ML-r2SCAN+rVV10 gives amorphous In59Ti26Sn15 oxide (remark: a learned potential made the glass) a per-atom formation energy of -2.21 eV/atom.
ML-r2SCAN+rVV10 gives amorphous Si20Ge31Te49 (remark: a learned potential made the glass) a per-atom formation energy of 0.08 eV/atom.
ML-r2SCAN+rVV10 gives In2O3-ZrO2-PbO-SiO2 glass (molar ratio 27.4:31.8:25.5:15.3) (remark: a learned potential made the glass) a per-atom formation energy of -2.47 eV/atom.
ML-r2SCAN+rVV10 predicts that Hf0.61Al0.39O1.2N0.4 glass (remark: a learned potential made the glass) has a per-atom formation energy of -3.00 eV/atom.